Properties predicted by machine learning for real and hypothetical materials (not first-principles results):

ML-DD-RSH-CAM predicts that S_N in MoN2 [Fd-3m, #227] (remark: further charges may be stable) has a transition level above valence band (+1/0) of 1.3 eV.
ML-r2SCAN, quasi-harmonic to first order gives ZrSn2O6 [Pbcn, #60] a mean linear thermal expansion at 300 K by r2SCAN of 4 10⁻⁶/K.
ML-r2SCAN gives Sb2P3N7 [C2/c] a hole mass of 1.4 m_e.
ML-HSE06 predicts that a (0001)-oriented surface of Ti4Al2In6Te5Se15 [P-1, #2] (from the bulk band edges) has an ionization energy of 6.0 eV.